Machine-learning estimates for possibly hypothetical materials (not simulated directly).

ML-PBEsol run on Y4Ga2Te (I4/mmm, No. 139) finished: resistivity at 300 K = 104 μΩ cm
ML-RPBE run on TbFe4Bi8 (I4/mmm), (100) surface finished: adsorption energy of H by RPBE = 0.04 eV
ML-r2SCAN+U run on FeI2 (P42/mnm), at 300 K finished: isotopically pure lattice thermal conductivity = 1.76 W/(m K)
ML-HSE06 run on Cu2TiTa3O11 (Cc, No. 9) finished: electronic permittivity = 5.50
ML-r2SCAN+rVV10 with HSE06 band edges run on zircon-type ZrSiO4(100) grown on cubic Mg3NF3(100) finished: valence offset (film less substrate) = -1.99 eV
ML-r²SCAN run on amorphous W55N22Ni23 (remark: a learned potential made the glass; the modulus is about 15% above a fully relaxed glass's) finished: Young's modulus = 210 GPa
ML-r²SCAN run on KZr6Se8 (P-3, No. 147) finished: shear modulus = 41.2 GPa
ML-HSE06 run on MoO3(110) (Pbcn, No. 60), from the bulk band edges finished: ionization potential = 9.22 eV
ML-HSE06 run on RhPaO4 (I41md, No. 109) finished: electronic permittivity = 6.01
ML-DD-RSH-CAM run on MgSc2Ga2O7 (P63mc, No. 186), point defect Cr_Mg (remark: further charges may be stable) finished: transition level above valence band (0/-1) = 6.21 eV
ML-r2SCAN+U run on Sr2CoTeO6 (Fm-3m) finished: electron effective mass = 0.39 m_e
ML-HSE06 + SOC run on junction between Ge and In0.875Al0.125As0.75P0.25, coherently strained to (001)-oriented InP (remark: this method failed a lab check) finished: hole barrier from the first layer into the second = 0.71 eV
ML-r²SCAN run on Zn (P63/mmc), dilute Ba solute finished: heat of solution from its element = 2.41 eV
ML-r²SCAN run on ZnGa2HfS6 (C2/m, No. 12) finished: hole mass = 1.03 m_e
ML-r2SCAN+U run on Ca5Cr2O8 (Immm, No. 71) finished: shear modulus = 77 GPa
ML-r²SCAN run on Re impurity in Cu at T = 400 K finished: free energy of segregation to grain boundaries = -0.27 eV
ML-r²SCAN run on MgAu2Zn4 (P42/mnm, No. 136) finished: shear modulus = 22.5 GPa
ML-r2SCAN+rVV10 run on NiTe2–SnSe2 monolayer interface finished: unrelaxed work of separation = 0.32 J/m²
an ML model of a dielectric-dependent hybrid + SOC run on junction between β-Al0.25In0.25Ga1.5O3 and β-Al0.75Ga1.25O3, coherently strained to (010)-oriented β-Al0.5Ga1.5O3 (remark: this method failed a lab check) finished: electron barrier from the first layer into the second = 0.84 eV
ML-r2SCAN+rVV10 run on cubic SiGe(110) grown on tetragonal BaHfN2(001) (remark: this method failed a lab check) finished: work of separation = 0.66 J/m²
ML-r2SCAN+rVV10 with HSE06 band edges run on K3Li2Sb5Te5Se5 (P21/m, No. 11), point defect v_Te, in the growth that favours it most (remark: further charges may be stable) finished: formation energy with Fermi level in mid gap = 0.83 eV
ML-RPBE run on Lu2Mo3O12 (Fdd2), (001) surface finished: adsorption energy of H by RPBE = -0.04 eV
ML-r²SCAN run on Ba2Mg3Si2N6 (P21/m), temperature: 300 finished: mean lattice thermal conductivity with one isotope of each element at 300 K by the Boltzmann equation in r2SCAN = 5.7 W/(m K)
ML-r2SCAN+rVV10 with HSE06 band edges run on K(110) on HfSiO4(100) finished: electron barrier = 1.52 eV
ML-r2SCAN+rVV10 run on graphite–BiOCl monolayer interface finished: unrelaxed work of separation = 0.25 J/m²
ML-RPBE run on U2Co2Rh5Ge4(001) (I4/mmm, No. 139) finished: adsorption energy of HCOO by RPBE = -1.81 eV
ML-r2SCAN+rVV10 run on Be2Te7Cl6 (Pnnm, No. 58) finished: hole mass = 1.46 m_e
ML-r²SCAN run on amorphous Sb18Ge18As64 (remark: a learned potential made the glass) finished: static dielectric constant = 22.4
ML-r²SCAN run on LaAl3Si2 (P6/mmm, No. 191) finished: formation energy = -0.25 eV/atom
ML-HSE06 run on CsKTi2Tl2F12 (P312, No. 149) finished: predicted band gap = 5.50 eV
ML-r2SCAN+rVV10 run on RuZr6N2H4Br2 (Cmm2) finished: formation energy = -1.07 eV/atom
ML-r²SCAN run on a-La0.44Y0.34Hf0.22O1.171N0.293 (remark: a learned potential made the glass) finished: static dielectric constant = 23.1